CaSi4(PO4)6 in R-3 by ML-DFT (r2SCAN) -> effective mass of holes 8.1 m₀
monoclinic MgBe₃Te₄ in C2 by ML-HSEsol -> εs 8.1
triclinic Hf₂CrCu₃Ge₂Se₁₂ in P1̄ by ML-hybrid DFT (HSE06) -> estimated bandgap 0.78 eV
cubic Sc₂Ir₂O₇ in Fd3̄m by ML-DFT (r2SCAN) -> ωp 1.60 eV
Al₂O₃–crystalline MgTaN₂ interface by ML-DFT (r2SCAN) (remark: a learned potential made the glass; this method failed a lab check) -> effective gate work function φm,eff 3.56 eV
triclinic ZrMo₄O₁₄ in P1̄ by ML-r2SCAN+U (remark: without LO-TO splitting) -> highest Γ-point phonon frequency 1030 cm^-1
orthorhombic C₈H₆ClNO₂ in P2₁2₁2₁, (001) surface, from the bulk band edges by ML-hybrid DFT (HSE06) -> valence band maximum below the vacuum level 6.54 eV
WZn2Ag in Ama2 by ML-DFT (r2SCAN) -> modulus of rigidity (G) 65 GPa
WGe2 on c-BN(110) by ML-DFT (r2SCAN) -> interfacial energy 3.97 J/m^2
orthorhombic K₃CuO₂ in Ibam, F_O by ML-hybrid DFT (HSE06) (remark: further charges may be stable) -> donor level (1+/0) above Ev 1.90 eV
orthorhombic RbZnAuS₂ in Cccm, (001) surface by ML-DFT (r2SCAN) -> valence band maximum below the vacuum level 3.62 eV
SiO₂–In₃Mg interface by ML-DFT (r2SCAN) (remark: a learned potential made the glass; this method failed a lab check) -> effective gate work function φm,eff 3.69 eV
antiperovskite Ca₃SbN, Caᵢ by ML-r2SCAN with HSE06 band edges (remark: further charges may be stable) -> donor level (1+/0) above Ev 1.13 eV
a-Si₀.₈₁Ta₀.₁₄Al₀.₀₅OxNy (N/(N+O) = 0.35) by ML-DFT (r2SCAN) (remark: a learned potential made the glass) -> E_form -2.16 eV/atom
triclinic Si₁₃H₁₀FAsO in P1̄ by ML-r2SCAN+rVV10 -> formation energy from the elements -0.25 eV/atom
trigonal ScIr₂O₆ in P3̄1m, (0001) surface by ML-DFT (r2SCAN) -> surface energy per unit area 1.10 J/m^2
Y2GeAsPS7 in P-1, at 300 K by ML-r2SCAN+rVV10 -> isotopically pure lattice thermal conductivity 1.20 W/(m·K)
NbIr₃ on top of O-terminated diamond (001) by ML-r2SCAN with HSE06 band edges (remark: this method failed a lab check) -> n-type barrier height 3.48 eV
tetragonal HfPd₂Ag in I4/mmm, (116) surface by ML-DFT (PBEsol) -> work function 4.35 eV
orthorhombic Sc₅SePt₄ in Immm, (102) surface by ML-DFT (r2SCAN) -> surface energy per unit area 1.16 J/m^2
hexagonal Re₄FeAlB₂ in P6̄m2 by ML-r2SCAN, quasi-harmonic to first order -> mean linear thermal expansion coefficient at 300 K from r2SCAN 6.1 10⁻⁶/K
monoclinic K₆Si₂O₇ in P2₁/c, Au_O by ML-hybrid DFT (HSE06) (remark: further charges may be stable) -> donor level (1+/0) above Ev 2.21 eV
cubic Fe₄Co₈Ga₃Pd in Pm3̄m by ML-DFT (r2SCAN) -> estimated bandgap 0.00 eV
V₃B₂ (100) [P4/mbm]/ZnTe (110) [F4̄3m] by ML-r2SCAN+rVV10 with HSE06 band edges (remark: this method failed a lab check) -> n-type barrier height 0.87 eV
monoclinic Al₂Si₂O₇ in C2/c, Ta_Al by ML-r2SCAN with HSE06 band edges (remark: further charges may be stable) -> donor level (1+/0) above Ev 5.15 eV
TiAl (101) on top of SrMoO₄ (112) by ML-r2SCAN+rVV10 (remark: this method failed a lab check) -> interface separation energy 1.46 J/m^2
ZnS (110) [F4̄3m] on PtGeSe (010) [Pca2₁] by ML-r2SCAN+rVV10 with HSE06 band edges -> valence band offset Ev(film) − Ev(substrate) -0.86 eV
monoclinic MgNb₂Al₂NiO₁₀ in Pm by ML-DFT (r2SCAN) -> effective mass of holes 5.7 m₀
hexagonal Ti₃Re₂GaSi₄ in P6₃/mmc, (101̄4) surface by ML-DFT (r2SCAN) -> surface energy per unit area 2.12 J/m^2
β-In0.5Ga1.5O3/β-Al1.25In0.5Ga0.25O3 on β-Al0.5Ga1.5O3(−201) by an ML model of a dielectric-dependent hybrid+SOC (remark: this method failed a lab check) -> conduction band offset Ec(second layer) − Ec(first layer) 0.79 eV
a-Si₀.₈₉Ti₀.₁₁OxNy (N/(N+O) = 0.07) by an ML model of a learned potential -> density ρ 2.32 g/cm^3
rhombohedral V₃Co₃Ga₂ in R3m, (112̄0) surface by ML-DFT (r2SCAN) -> r²SCAN adsorption energy of F -1.93 eV